Machine-learning estimates for known or invented materials (not simulated directly)

formula & space group & system & method & remark & result \\
\hline
Al0.75Ga0.25As0.6875Sb0.3125/In0.0625Al0.3125Ga0.625P heterojunction on a (001) In0.5Al0.5As substrate & - & - & ML-HSE06 + spin-orbit coupling & this method failed a lab check & valence-band edge of Al0.75Ga0.25As0.6875Sb0.3125 above that of In0.0625Al0.3125Ga0.625P 0.22 eV \\
Au(001) on top of Li3PO4(010) (lithiophosphate structure) & - & - & ML-r2SCAN+rVV10 with HSE06 band edges & - & Ec − EF at the interface 4.95 eV \\
TbPt4B4 & P4_2/nmc & - & ML-r2SCAN & 4f levels left out & predicted band gap 0.00 eV \\
K2C2 & I4_1/acd & - & ML-r2SCAN & - & CBM effective mass 1.05 m0 \\
W(110) on top of GeO2(0001) (quartz structure) & - & - & ML-r2SCAN+rVV10 with HSE06 band edges & - & Ec − EF at the interface 0.83 eV \\
KNbO3/KTa0.75Nb0.25O3 heterojunction on a (001) BaSn0.5Ge0.5O3 substrate & - & - & an ML model of a dielectric-dependent hybrid + spin-orbit coupling & this method failed a lab check & conduction-band edge of KTa0.75Nb0.25O3 above that of KNbO3 0.41 eV \\
SiAlOxNy glass (Si:Al = 79:21, O:N = 63:37) & - & - & ML-HSE06 & a learned potential made the glass & predicted Eg including tail states 4.69 eV \\
ordered Zr0.5Ti0.5Nb(210) surface & F-43m & - & ML-PBEsol & - & work function φ 3.78 eV \\
bcc Co & - & isolated Se impurity & ML-r2SCAN & - & ΔH_sol (elemental solute reference) 0.99 eV \\
Nb2TaSi2(310) surface & P4/mbm & - & ML-r2SCAN & - & work function φ 4.28 eV \\
Hf0.7Si0.3O1.45N0.36 in contact with GaN & - & - & ML-r2SCAN with hybrid band edges & a learned potential made the glass; this method failed a lab check & conduction band offset (Hf0.7Si0.3O1.45N0.36 relative to GaN) 1.93 eV \\
Ge12Sb8Se80 glass & - & - & ML-r2SCAN+rVV10 & a learned potential made the glass & density 4.40 g cm⁻³ \\
ordered YbGa0.5In0.5O3 & R3 & - & ML-r2SCAN+U & - & modulus of rigidity (G) 74 GPa \\
bilayer LuTe3 & - & - & ML-r2SCAN+rVV10 & this method failed a lab check & ideal work of separation 0.391 J m⁻² \\
NOBrF4 & I4cm & - & ML-r2SCAN+rVV10 & - & CBM effective mass 3.5 m0 \\
Sr(SCP)2 & C2/c & P and S on each other's sites, charge: 0 & ML-r2SCAN & - & energy required to interchange two atoms on nearby lattice sites 2.98 eV \\
Im-3m Na(100)/Pm-3m MgPd(110) & - & - & ML-r2SCAN+rVV10 & this method failed a lab check & work of separation W_sep 1.06 J m⁻² \\
PbCu2SiSe4 & Ama2 & - & ML-HSE06 & - & formation energy -0.46 eV/atom \\
Cs3BAs2 & C2/c & arsenic-site vacancy, at the defect's most favorable μ limit & ML-r2SCAN+rVV10 with HSE06 band edges & further charges may be stable & formation energy ΔEf with the Fermi level at the center of the bandgap 1.55 eV \\
Al0.5625Ga0.4375As0.1875Sb0.8125/InAlAs (In fraction 0.25) heterojunction on a (001) GaSb substrate & - & - & ML-HSE06 + spin-orbit coupling & this method failed a lab check & valence-band edge of Al0.5625Ga0.4375As0.1875Sb0.8125 above that of In0.25Al0.75As 0.44 eV \\
WNb3F18 & R-3 & - & ML-r2SCAN+rVV10 & - & predicted band gap 0.95 eV \\
Y2GaCuC2 & I4/mmm & - & ML-PBEsol & - & incompressibility 119 GPa \\
Fm-3m LaBi(100) on P63mc ZnO(11-20) & - & - & ML-r2SCAN+rVV10 & this method failed a lab check & work of separation W_sep 1.18 J m⁻² \\
K3Co2H9 & R-3c & - & ML-r2SCAN & - & formation energy -0.22 eV/atom \\